# Learned estimates of DFT results for possibly hypothetical materials (not calculations)

| Formula | Symmetry | Case | Functional | Remark | (0/−1) charge transition level above the VBM [eV] |
|---|---|---|---|---|---|
| CaO₆Sc₂Ti | R3 | substitutional N on the O site | ML-r²SCAN with HSE06 band edges | further charges may be stable | 1.99 |
| Al₂As₃Ga | Cm | native Al interstitial | ML-r²SCAN with HSE06 band edges | further charges may be stable | 1.96 |
| Pb3O4 | P42/mbc | C on O's site | ML-HSE06 | further charges may be stable | 1.46 |
| Bi₂F₂O₉Rb₂Se₃ | Cm | substitutional N on the O site | ML-r²SCAN with HSE06 band edges | further charges may be stable | 1.48 |
| barium diselenide | C2/c | substitutional Co on the Se site | ML-r²SCAN+rVV10 with HSE06 band edges | further charges may be stable | 1.38 |
| AlH₄LaSe | R-3m | vacancy on the Se sublattice | ML-DD-RSH-CAM | further charges may be stable | 3.64 |
| CuP₃Si₂ | Cc | substitutional Al on the Si site | ML-r²SCAN with HSE06 band edges | further charges may be stable | 0.03 |
| AsBePSi | I2₁2₁2₁ | substitutional C on the P site | ML-HSE06 | further charges may be stable | 0.06 |
| AlSbSeZn | R3m | substitutional Ni on the Zn site | ML-HSE06 | further charges may be stable | 0.68 |
| CuMnNdTe₃ | Cmcm | substitutional Ni on the Mn site | ML-r²SCAN+rVV10 with HSE06 band edges | further charges may be stable; 4f levels left out | 0.44 |
| Ba₄EuO₅ | C2/m | substitutional F on the O site | ML-HSE06 | further charges may be stable | 1.43 |
| Cu2HfTe3 | C2/m | interstitial H | ML-r²SCAN with HSE06 band edges | further charges may be stable | 0.14 |
| Al₁₄Mg₃O₂₄ | Cm | substitutional Ag on the O site | ML-HSE06 | further charges may be stable | 4.55 |
| topaz-type Al₂F₂GeO₄ | - | substitutional N on the O site | ML-r²SCAN with HSE06 band edges | further charges may be stable | 3.38 |
| Ba2MgSi2O7 | P-421m | Al on Mg's site | ML-HSE06 | further charges may be stable | 6.17 |
| Al₇InN₈ | Cm | vacancy on the In sublattice | ML-r²SCAN with HSE06 band edges | further charges may be stable | 1.96 |
| Ga₁₄N₁₆YYb | C2 | Ga-on-N antisite | ML-HSE06 | further charges may be stable | 2.15 |
| KLaNaNbO₅ | P4/nmm | substitutional Sr on the O site | ML-DD-RSH-CAM | further charges may be stable | 5.84 |
| CsSi3As3 | Pmn21 | Pd on Si's site | ML-r²SCAN+rVV10 with HSE06 band edges | further charges may be stable | 0.80 |
| Cu₂MgSe₄Si | Pmn2₁ | vacancy on the Cu sublattice | ML-DD-RSH-CAM | further charges may be stable | 0.13 |
| AgAuO2 | P21/c | N on O's site | ML-r²SCAN with HSE06 band edges | further charges may be stable | 1.36 |
| SrGeO3 | P-1 | V on Ge's site | ML-HSE06 | further charges may be stable | 4.54 |
| Cu₂RbTaTe₄ | Pma2 | vacancy on the Rb sublattice | ML-HSE06 | further charges may be stable | 0.04 |
| Hf₂O₅Sn | C2/m | substitutional Nb on the Hf site | ML-HSE06 | further charges may be stable | 2.42 |
| benitoite-type BaO₉Si₄ | - | substitutional Al on the Si site | ML-r²SCAN with HSE06 band edges | further charges may be stable | 1.59 |
| InAlN2 | I-42d | Mg on In's site | ML-HSE06 | further charges may be stable | 0.43 |
| zinc indate | Fd-3m | substitutional Li on the Zn site | ML-HSE06 | further charges may be stable | 0.43 |
| K₃O₆Te₂Tl | P-3 | vacancy on the K sublattice | ML-r²SCAN+rVV10 with HSE06 band edges | further charges may be stable | 0.87 |
| BiO₆SbSn | P-31c | substitutional Si on the Sb site | ML-r²SCAN with HSE06 band edges | further charges may be stable | 0.47 |
| As₂BaO₈Zn₂ | P2₁/c | substitutional N on the O site | ML-HSE06 | further charges may be stable | 2.88 |
| O₃PtSr | Pbca | substitutional Ru on the Pt site | ML-DD-RSH-CAM | further charges may be stable | 2.78 |
| Ag₂S₂Se₂SiZn | C2 | vacancy on the Ag sublattice | ML-HSE06 | further charges may be stable | 0.10 |